{"compound": "orthorhombic scandium(III) molybdate", "system": "H_i center", "method": "ML-DD-RSH-CAM", "remark": "further charges may be stable", "(−1/0) CTL above the VBM [eV]": 6.6}
{"compound": "hexagonal MgGa2C2", "space_group": "#186", "method": "ML-DD-r2SCANH", "estimated E_gap [eV]": 1.9}
{"compound": "monoclinic Ac4SiAs2Se", "space_group": "#10", "system": "neutral v_Ac center, Ac-rich conditions", "method": "ML-r2SCAN+rVV10", "formation enthalpy [eV]": 5.4}
{"compound": "wurtz-stannite Cu2HgSiS4", "system": "Li_Hg center", "method": "ML-HSE06 hybrid DFT", "remark": "further charges may be stable", "(−1/0) CTL above the VBM [eV]": 0.1}